## LiHCl₂ (Aea2), (102) face, from the bulk band edges
ML-HSE results
valence band maximum below the vacuum level: 8.51 eV

## CrSi2N4 (R3m)
ML-HSE results
predicted band gap: 1.76 eV

## glassy MgO-SiO₂ (46 mol% SiO₂, balance MgO)
ML-r²SCAN+rVV10 results
remark: a learned potential made the glass
E: 100 GPa

## Pnma Co2Si(101) on Fm-3m NaBr(100)
ML-r²SCAN+rVV10 with HSE06 band edges results
remark: this method failed a lab check
n-SBH: 1.79 eV

## TiNbCo2 (P4/mmm)
ML-r²SCAN results
shear modulus of elasticity: 78 GPa

## GaV₆P (Pm-3)
ML-r²SCAN results
shear modulus of elasticity: 81 GPa

## film of amorphous HoN₀.₁₄O₁.₂₉ on 1L MoSe₂
ML-r²SCAN with hybrid band edges results
remark: a learned potential made the glass; this method failed a lab check; 4f levels left out
conduction-band offset ΔEc (barrier for electrons): 2.75 eV

## GaSb₀.₅As₀.₅/InSb₀.₀₆₂₅P₀.₉₃₇₅ interface, (110) orientation, at the in-plane lattice constant of InP
ML-HSE06+SOC results
remark: this method failed a lab check
barrier height for electrons going from the first layer to the second layer: -0.19 eV